Task: estimate the ML-r²SCAN result for a MoB contact on Ge(110).
Answer: energy per unit interface area 1.68 J/m2